Formula & Symmetry & Method & Mean vibrational frequency [1/cm] \\
\hline
LaNiGe2 & Cmcm & ML-r²SCAN & 151 \\
CaMg5P4 & I4mm & ML-r²SCAN & 230 \\